Machine-learning estimates for real and hypothetical materials (not first-principles results):

Compound & Space group & Functional & Plasma frequency [eV] \\
\hline
Mn$_3$FeNi$_6$ & C2/m & ML-r2SCAN meta-GGA & 4.0 \\